Approximate values: calculated results with some random noise added.

For the VBO (InP relative to In0.375Ga0.625As0.875P0.125) of InP/In0.375Ga0.625As0.875P0.125 on InP(001), approximate HSE06 + spin-orbit coupling yields about -0.5 eV.
Approximate HSE06 puts the association energy (energy cost of separating the pair) for neutral pair from neutral constituents for the (Zr_Ga–Be_Ga) defect complex in beta-gallia (No. 12) at about 3.7 eV.
The ΔE_seg (GaAs bulk → interface) obtained with approximate r2SCAN for interfacial Mn occupying Al or Ga lattice sites in the AlAs/GaAs(001) heterostructure (1.56·10¹⁴ at./cm²) is about 0.0 eV.
Density functional theory with approximate HSE06 puts the highest solute-jump saddle-point energy E_sp for vacancy-assisted diffusion of substitutional S on Si sites in carborundum (SiC) (No. 216, 3C, 1+ charge state, unpaired electrons: 1) at about 1.72 eV.
Evaluating the Schottky barrier to the valence band for cubic LaPd3(100)/trigonal SrZn2P2(0001) (remark: this method failed a lab check: a barrier's change between two metals on one substrate) with approximate r²SCAN+rVV10 with HSE06 band edges gives 0.40 eV.
For reference, the approximate HSE06 metastable (+/2+) double donor level above the valence band for the (H_i–N_O) defect complex in hafnium dioxide (HfO2) (No. 29) is about 1.97 eV.
Checked the approximate r2SCAN VBO (In0.25Ga0.75As relative to GaAs) for the In0.25Ga0.75As/GaAs(001) interface and got 0.1 eV.
Within the approximate HSE06 approximation, the metastable (-/0) acceptor level above the valence band for S on O's site next to Sr on Hf's site in monoclinic HfO2 (P21/c) takes the value 2.5 eV.
Result for Mo2N on AlGaN2(10-10) (remark: this method failed its lab check), approximate r²SCAN with HSE06 band edges level, Schottky barrier to the valence band: about 2.3 eV.
Entry for Cl on O's site next to a vacancy of O in wurtzite ZnO (P63mc): approximate HSE06 metastable (+/2+) double donor level below the conduction band = about 1.08 eV.
Using approximate r²SCAN+rVV10 with HSE06 band edges, we find that the VBO (CdI2 relative to BiOCl) for the 2D heterostructure BiOCl/CdI2 (remark: this method failed a lab check: barrier for holes) is about 1.9 eV.
For reference, the approximate r²SCAN+rVV10 with HSE06 band edges CBO (Rb2PtS2 relative to Nb2Se9) for the orthorhombic Rb2PtS2(011)/triclinic Nb2Se9(010) heterojunction is about 1.00 eV.
In this work, the (2-/-) double acceptor level above the valence band for the (V_O–C_N) defect complex in disilicon dinitride oxide (Si2N2O) (No. 36) at the approximate HSE06 level is about 6.13 eV.
Within approximate HSE06, the (0/4+) transition level below the conduction band for the (Cl_O–Al_Zr) defect complex in baddeleyite (zirconium oxide) (remark: the host may rearrange around Al_Zr–Cl_O(+4)) comes to 4.78 eV.
Method: approximate r2SCAN; property: (2+/3+) triple donor level above the valence band; structure: the (N_O–Al_Si) defect complex in zirconium orthosilicate (ZrSiO4) (No. 141) (remark: the host may rearrange around Al_Si–N_O(+2)); value: 1.13 eV.
Approximate HSE06 3D migration energy barrier E_m for As migration by the interstitial mechanism in Sc2O3 (Ia-3, bixbyite, charge +5) (remark: r2SCAN's barrier changed by -0.57 eV from the smaller supercell to the larger, so it may not be converged in the cell's size): 1.9 eV.
If approximate HSE06 is used for interfacial Mg occupying Ga or In lattice sites in the In0.5Ga0.5P/GaAs(001) heterostructure (1.56·10¹⁴ at./cm²), the resulting partition energy in In0.5Ga0.5P relative to GaAs is 0.0 eV.
The migration energy along [0 0 1] for Ar migration by the interstitial mechanism in HfSiO4 (I41/amd, zircon-type, charge 0), according to approximate r2SCAN, is about 0.0 eV.
